Rough figures, taken from calculations and perturbed at random

alpha-quartz SiO2 in P3221, Mg on Si's site next to Sn on Si's site by approximate HSE06 (remark: the host may rearrange around Mg_Si–Sn_Si(0)) → transition level ε(1-/0) measured from the VBM 2.94 eV
monoclinic HfO2, vacancy–yttrium defect pair (V_O–Y_Hf) by approximate HSE06 → transition level ε(0/1+) measured from the VBM 3.46 eV
hexagonal La2O3 in P-3m1, vacancy–nitrogen defect pair (V_La–N_O) by approximate HSE06 → transition level ε(1+/2+) measured from the VBM 2.37 eV
wurtzite AlN in P63mc, Zr on Al's site next to interstitial H by approximate HSE06 → transition level ε(1-/0) measured from the VBM 4.95 eV
Si2N2O in Cmc2_1, silicon–oxygen divacancy (V_Si–V_O) by approximate HSE06 (remark: the host may rearrange around v_O–v_Si(+2); a lower state of v_O–v_Si(+2) may be missing) → transition level ε(0/2+) measured from the VBM 2.28 eV
bixbyite In2O3, fluorine–germanium defect pair (F_i–Ge_In) by approximate HSE06 (remark: Ge_In–F_i can rearrange into a lower defect) → transition level ε(0/1+) measured from the VBM 0.81 eV
diamond cubic Si in Fd-3m, Au on Si's site next to Sb on Si's site by approximate HSE06 → transition level ε(0/1+) measured from the VBM 0.14 eV
4H-SiC, titanium–scandium defect pair (Ti_Si–Sc_Si) by approximate HSE06 (remark: at or just beyond a band edge in HSE06) → transition level ε(0/1+) measured from the VBM -0.27 eV
α-Al2O3, hydrogen–vacancy defect pair (H_i–V_Al) by approximate HSE06 (remark: the host may rearrange around v_Al–H_i(+1)) → transition level ε(0/1+) measured from the VBM 1.19 eV
beta-Si3N4, titanium–boron defect pair (Ti_Si–B_Si) by approximate HSE06 → transition level ε(2-/1-) measured from the VBM 3.87 eV
monoclinic Ga2O3, iron–carbon defect pair (Fe_Ga–C_O) by approximate HSE06 (remark: the host may rearrange around C_O–Fe_Ga(+6); C_O–Fe_Ga(+6) may not be converged; the host may rearrange around C_O–Fe_Ga(+5); C_O–Fe_Ga(+5) may not be converged) → transition level ε(5+/6+) measured from the VBM 1.9 eV
CaF2 in Fm-3m, yttrium–yttrium defect pair (Y_Ca–Y_Ca) by approximate HSE06 (remark: the host may rearrange around Y_Ca–Y_Ca(0); the host may rearrange around Y_Ca–Y_Ca(-1)) → transition level ε(1-/0) measured from the VBM 8.6 eV
2H-MoS2, vacancy–tungsten defect pair (V_Mo–W_Mo) by approximate HSE06 → transition level ε(2-/1-) measured from the VBM 0.71 eV
monoclinic ZrO2 in P2_1/c, chlorine–carbon defect pair (Cl_O–C_O) by approximate HSE06 (remark: a level of C_O–Cl_O may be missing) → transition level ε(1-/3+) measured from the VBM 2.88 eV
Cu2O in Pn-3m, Cl on O's site next to Zn on Cu's site by approximate HSE06 (remark: Cl_O–Zn_Cu(+2) is lower with its parts further apart) → transition level ε(1+/2+) measured from the VBM 0.19 eV
h-BN in P63/mmc, N on B's site next to a vacancy of B by approximate HSE06 (remark: N_B–v_B(+2) may not be converged) → transition level ε(1+/2+) measured from the VBM 1.32 eV
diamond (C), tin–vacancy pair (V_C–Sn_C) by approximate HSE06 → transition level ε(2-/1-) measured from the VBM 3.21 eV
GaAs, copper–arsenic defect pair (Cu_Ga–As_Ga) by approximate HSE06 (remark: at or just beyond a band edge in HSE06) → transition level ε(2-/1-) measured from the VBM 1.71 eV
GaN, oxygen–carbon defect pair (O_N–C_N) by approximate HSE06 → transition level ε(0/1+) measured from the VBM 0.13 eV
HfZrO4 in Pc, W on Hf's site next to a vacancy of Hf, an ordered alloy by approximate HSE06 (remark: W_Hf–v_Hf(-5) may not be converged; some electrons of W_Hf–v_Hf(-7) may be the host's own; W_Hf–v_Hf(-7) may not be converged; W_Hf–v_Hf can rearrange into a lower defect; a level of W_Hf–v_Hf may be missing) → transition level ε(7-/5-) measured from the VBM 5.64 eV